# Machine-learning estimates for possibly hypothetical materials

rhombohedral PaSc$_{3}$Ru$_{3}$(01$\bar{1}$5) slab [R3m, No. 160] | ML-r2SCAN | E$_{vac}$ − E$_{F}$: 3.35 eV
trigonal NbMn$_{2}$Re$_{2}$C$_{4}$(01$\bar{1}$2) slab [P$\bar{3}$m1, No. 164] | ML-r2SCAN | E$_{vac}$ − E$_{F}$: 4.30 eV
La6InSb [P4/mmm], (001) surface | ML-r2SCAN | E$_{vac}$ − E$_{F}$: 2.87 eV
(11-21) hexagonal SmFe4B surface [P6/mmm] | ML-PBEsol | E$_{vac}$ − E$_{F}$: 3.89 eV